Estimated by a model fitted to DFT

With ML-predicted r²SCAN+rVV10, we obtain for Ga2O3(10-11) [R-3c]/ZnCN2(100) [I-42d] a work of separation of 0.99 J/m². With ML-predicted r²SCAN+rVV10, we obtain for InS(101) [Pnnm]/LaYO3(110) [Pnma] a work of separation of 1.37 J/m². With ML-predicted r²SCAN+rVV10, we obtain for Li(110) [Im-3m]/Ti2N(111) [P4_2/mnm] a work of separation of 1.95 J/m². With ML-predicted r²SCAN+rVV10, we obtain for Co2FeSi(100) [Fm-3m]/Co2FeAl(100) [Fm-3m] a work of separation of 6.37 J/m². With ML-predicted r²SCAN+rVV10, we obtain for CrB4(100) [Pnnm]/LiCoO2(0001) [R-3m] (remark: this method failed a lab check: work of separation) a work of separation of 2.26 J/m². With ML-predicted r²SCAN+rVV10, we obtain for TaTe2(20-1) [C2/m]/ZrTe(10-11) [P-6m2] a work of separation of 1.26 J/m². With ML-predicted r²SCAN+rVV10, we obtain for TaB2(10-11) [P6/mmm]/LaRu2(110) [Fd-3m] a work of separation of 3.84 J/m². Calculations on TaS2(0001) [P6_3/mmc]/Al(111) [Fm-3m] with ML-predicted r²SCAN+rVV10 yield a work of separation of 1.19 J/m². Calculations on K(110) bonded to MgCO3(10−14) (calcite structure) with ML-predicted r²SCAN+rVV10 (remark: this method failed a lab check: a work of adhesion's change between two substrates) yield a work of separation of 0.53 J/m². Calculations on Co2MnAl(100) [Fm-3m]/ZrPtGe(001) [Pnma] with ML-predicted r²SCAN+rVV10 yield a work of separation of 3.82 J/m². With ML-predicted r²SCAN+rVV10, we obtain for ScRh3(100) [Pm-3m]/LiCl(100) [Fm-3m] (remark: this method failed a lab check: work of separation) a work of separation of 0.7 J/m². Calculations on CoGe(001) [C2/m]/Pd(110) [Fm-3m] with ML-predicted r²SCAN+rVV10 yield a work of separation of 3.98 J/m². With ML-predicted r²SCAN+rVV10, we obtain for MoC(11-20) [P-6m2]/ThN(100) [Fm-3m] a work of separation of 2.68 J/m². Calculations on Ti2O(10-10) [P-3m1]/SiSe2(010) [Ibam] with ML-predicted r²SCAN+rVV10 (remark: this method failed a lab check: work of separation) yield a work of separation of 2.76 J/m². With ML-predicted r²SCAN+rVV10, we obtain for MoTe2(0001) [P6_3/mmc]/Bi2S3(100) [Pnma] a work of separation of 0.24 J/m². With ML-predicted r²SCAN+rVV10, we obtain for RuSb2(010) [Pnnm]/ZrS2(0001) [P-3m1] a work of separation of 0.35 J/m².